Approximate values: calculated results with some random noise added.

Q: What is the approximate HSE relative energy when substituting for Si in the bulk-like region of Si (main interface site = 0) for substitutional Pb on Ge or Si sites at the Si0.75Ge0.25/Si(110) interface (areal density 1.19 × 10¹⁴ cm⁻²) (remark: the alloy is an ordered stand-in)? A: 0.0 eV.
In this work, the relative energy when substituting for Si in the bulk-like region of Si (main interface site = 0) for substitutional Al on Ge or Si sites at the Si0.75Ge0.25/Si(110) interface (areal density 1.19 × 10¹⁴ cm⁻²) (remark: the alloy is an ordered stand-in) at the approximate r²SCAN level is about 0.2 eV.
The approximate HSE number for the relative energy when substituting for Si in the bulk-like region of Si (main interface site = 0) of substitutional Al on Ge or Si sites at the Si0.5Ge0.5/Si(001) interface (areal density 1.69 × 10¹⁴ cm⁻²) (remark: the alloy is an ordered stand-in) is 0.36 eV.
In approximate HSE, the E(Si site, 2nd Si0.75Ge0.25 atomic layer) − E(main interface site) associated with Al_Ge or Al_Si at the interface between Si and the Si0.75Ge0.25(001) substrate (areal density 1.66 × 10¹⁴ cm⁻²) (remark: the alloy is an ordered stand-in) is 0.0 eV.
Entry for Bi_Ge or Bi_Si at the interface between Si and the Si0.75Ge0.25(001) substrate (areal density 1.66 × 10¹⁴ cm⁻²) (remark: the alloy is an ordered stand-in): approximate r²SCAN relative energy when substituting for Si in the bulk-like region of Si (main interface site = 0) = about 0.02 eV.
Q: What is the approximate r²SCAN ΔE vs. main interface site (In site, In0.5Ga0.5P atomic layer 1) for interfacial Mn occupying Ga or In lattice sites in the In0.5Ga0.5P/GaAs(001) heterostructure (areal density 1.56 × 10¹⁴ cm⁻²)? A: 0.2 eV.
